Surrogate-model predictions for materials that may not exist (not first-principles results)

Within ML-r²SCAN+rVV10, Na5VWSe8 [C2] (remark: without LO-TO splitting) is found to have a top optical phonon of 364 cm-1.
SrHg (100) (Pm-3m) on top of C (100) (Fd-3m), fit 2 was studied in ML-r²SCAN+rVV10 with HSE06 band edges (remark: this method failed a lab check), where its electron barrier equals 4.21 eV.
Within ML-r²SCAN+rVV10, a-Te80Ge13Ag7 (remark: a learned potential made the glass) is found to have a Young's modulus of 23.2 GPa.
CsTaTeO6 [P-31c] was studied in ML-DFT-r2SCAN, where its estimated band gap equals 2.94 eV.